Approximate values from a learned model for possibly hypothetical materials.

Within an ML model of a dielectric-dependent hybrid + spin-orbit coupling, the PbZr$_x$Ti$_{1-x}$O$_3$ (x = 0.25)/LaGa$_x$Sc$_{1-x}$O$_3$ (x = 0.5) heterojunction (substrate: LaScO$_3$(001)) (remark: this method failed a lab check) is found to have a hole barrier from the first layer into the second of 1.00 eV.